Machine-learning estimates, not calculations

Q: What does ML-predicted r2SCAN+rVV10 give for TbMg(100) (Pm3̄m) on a Zr₅Ge₃(101̄0) (P6₃/mcm) substrate?
A: The work of separation per unit area is 2.7 J/m^2.

Q: What does ML-predicted r2SCAN+rVV10 give for AgScO₂(011̄2) (R3̄m) on a MgTe₂(100) (Pa3̄) substrate?
A: The work of separation per unit area is 0.58 J/m^2.

Task: estimate the ML-predicted r2SCAN+rVV10 result for Zn₂PN₃(100) (Cmc2₁) on a ThSiO₄(110) (I4₁/amd) substrate.
Answer: work of separation per unit area 0.82 J/m^2

Q: What does ML-predicted r2SCAN+rVV10 give for Cu(100) (Fm3̄m) on a LuRh₂(111) (Fd3̄m) substrate?
A: The work of separation per unit area is 3.66 J/m^2.

Q: What does ML-predicted r2SCAN+rVV10 give for Sr₃BiN(110) (Pm3̄m) on a HfZrO₄(001) (P1̄) [baddeleyite (001)] substrate?
A: The work of separation per unit area is 0.9 J/m^2.

Q: What does ML-predicted r2SCAN+rVV10 give for Ti₂C(100) (Fd3̄m) on a BaHBr(001) (P4/nmm) substrate (remark: this method failed a lab check: work of separation)?
A: The work of separation per unit area is 0.53 J/m^2.

Task: estimate the ML-predicted r2SCAN+rVV10 result for Cd(0001) (P6₃/mmc) on a BaMg₂Bi₂(0001) (P3̄m1) substrate (remark: this method failed a lab check: work of separation).
Answer: work of separation per unit area 0.79 J/m^2

Q: What does ML-predicted r2SCAN+rVV10 give for Ta₂Ni(211) (I4/mcm) on a SrSn(010) (Cmcm) substrate?
A: The work of separation per unit area is 1.72 J/m^2.

Q: What does ML-predicted r2SCAN+rVV10 give for TaB₂(101̄1) (P6/mmm) on a MgTe(101̄0) (P6₃mc) substrate (remark: this method failed a lab check: work of separation)?
A: The work of separation per unit area is 0.82 J/m^2.

Q: What does ML-predicted r2SCAN+rVV10 give for SrNbO₃(100) (Pnma) on an YGa₂(101̄1) (P6/mmm) substrate?
A: The work of separation per unit area is 2 J/m^2.

Task: estimate the ML-predicted r2SCAN+rVV10 result for NiSb₂(010) (Pnnm) on a MoSi₂(101) (I4/mmm) substrate.
Answer: work of separation per unit area 1.78 J/m^2

Q: What does ML-predicted r2SCAN+rVV10 give for a film of Fe(110) on MoSi₂(001) (remark: this method has passed no lab check, and failed one on pairs that react)?
A: The interface separation energy is 4.27 J/m^2.

Task: estimate the ML-predicted r2SCAN+rVV10 result for Pm-3m ThRh3(100) on F-43m InP(110) (remark: this method failed a lab check: work of separation).
Answer: work of separation per unit area 3.97 J/m^2

Q: What does ML-predicted r2SCAN+rVV10 give for Pm-3m ScAl3(100) on Fm-3m Co2MnGa(100)?
A: The work of separation per unit area is 5.18 J/m^2.

Q: What does ML-predicted r2SCAN+rVV10 give for P21 HfZrO4(102) [ferroelectric hafnia (210)] on P3121 GeO2(10-10)?
A: The work of separation per unit area is 2.96 J/m^2.

Task: estimate the ML-predicted r2SCAN+rVV10 result for CaAg(001) (Cmcm) on a SnO₂(100) (P4₂/mnm) substrate (remark: this method failed a lab check: work of separation).
Answer: work of separation per unit area 2.17 J/m^2